Machine-learning estimates, not calculations

Compound	Functional	Remark	Work of separation [J/m²]
hexagonal Pr(0001) with an orthorhombic Ru5Si3(010) overlayer	ML-predicted r2SCAN+rVV10	-	3.68
orthorhombic FeAs2(101) with a hexagonal VP(10-10) overlayer	ML-predicted r2SCAN+rVV10	this method failed a lab check: work of separation	2.56
P4/mmm FePt(101) on F-43m InP(111)B	ML-predicted r2SCAN+rVV10	this method failed a lab check: work of separation	2.54
hexagonal LaZn5(10-10) with a tetragonal CoPt(001) overlayer	ML-predicted r2SCAN+rVV10	-	3.87
rhombohedral PtCoO2(01-12) with a cubic Co2MnSi(110) overlayer	ML-predicted r2SCAN+rVV10	-	2.76
monoclinic LuTaO4(010) with an orthorhombic InOF(100) overlayer	ML-predicted r2SCAN+rVV10	-	1.09
P-62m Pt2Ge(10-10) on P42/mnm Ti2N(111)	ML-predicted r2SCAN+rVV10	-	4.37
tetragonal Ba2OTe(001) with an orthorhombic TaB(010) overlayer	ML-predicted r2SCAN+rVV10	this method failed a lab check: work of separation	1.25
tetragonal Co2B(211) with a hexagonal PdTe(10-11) overlayer	ML-predicted r2SCAN+rVV10	-	2.58
P-6m2 GaSe(0001) on I41/amd ZrSiO4(100)	ML-predicted r2SCAN+rVV10	-	0.28
Im-3m Cs(110) on P-6m2 TaN(10-10)	ML-predicted r2SCAN+rVV10	-	1.12
Pt(111)/W-terminated W2B(001)	ML-predicted r2SCAN+rVV10	this method has passed no lab check, and failed one on pairs that react	6.25
hexagonal LaZn5(0001) with a hexagonal Ti2GaN(0001) overlayer	ML-predicted r2SCAN+rVV10	-	3.87
cubic ZrB12(100) with a cubic HfMo2(100) overlayer	ML-predicted r2SCAN+rVV10	-	6.29
tetragonal PdHg(101) with an orthorhombic Y3Ge5(001) overlayer	ML-predicted r2SCAN+rVV10	-	1.98
F-43m NiMnSb(110) on R-3m Bi3Se4(0001)	ML-predicted r2SCAN+rVV10	-	1.19
cubic ScRh3(111) with a hexagonal TaB2(0001) overlayer	ML-predicted r2SCAN+rVV10	-	5.38
hexagonal Co(10-10) with a tetragonal Hf3Si2(110) overlayer	ML-predicted r2SCAN+rVV10	-	4.39
orthorhombic Gd3GaO6(110) with a cubic NdPt2(100) overlayer	ML-predicted r2SCAN+rVV10	this method failed a lab check: work of separation	1.86
trigonal SiTe2(0001) with a hexagonal AuSn(0001) overlayer	ML-predicted r2SCAN+rVV10	-	1.09
monoclinic NbSb2(10-1) with a hexagonal Re(0001) overlayer	ML-predicted r2SCAN+rVV10	-	2.35
hexagonal MnTe(10-10) with a cubic Ag(111) overlayer	ML-predicted r2SCAN+rVV10	this method failed a lab check: work of separation	0.79
cubic Mo3Si(110) with a cubic Pd3Sn(111) overlayer	ML-predicted r2SCAN+rVV10	-	3.68
hexagonal Ta2GaC(0001) with a cubic NbN(100) overlayer	ML-predicted r2SCAN+rVV10	-	3.46